A fitted model's guesses (not simulated directly).

ML-r²SCAN+rVV10 run on CdLaAgSeTe2 (Cmcm) (remark: without LO-TO splitting) finished: highest zone-center phonon = 173 cm-1
ML-r2SCAN run on hexagonal InOSc3 (P63/mmc, No. 194) (remark: without LO-TO splitting) finished: highest zone-center phonon = 445 cm-1
ML-r2SCAN run on triclinic C23H22O5 (P1, No. 1) (remark: without LO-TO splitting) finished: highest zone-center phonon = 3164 cm-1
ML-r²SCANh run on monoclinic PSe2 (C2, No. 5) (remark: without LO-TO splitting) finished: highest zone-center phonon = 440 cm-1
ML-r2SCAN run on triclinic Li2Na3O8ReSn (P-1, No. 2) (remark: without LO-TO splitting) finished: highest zone-center phonon = 794 cm-1
ML-r²SCAN+U run on trigonal FeO8V2Zn2 (P-3m1, No. 164) (remark: without LO-TO splitting) finished: highest zone-center phonon = 915 cm-1
ML-r²SCANh run on cubic CoLiSbSc (F-43m, No. 216) (remark: without LO-TO splitting) finished: highest zone-center phonon = 359 cm-1
ML-r2SCAN run on rhombohedral Al3Cs2F12K (R-3m, No. 166) (remark: without LO-TO splitting) finished: highest zone-center phonon = 704 cm-1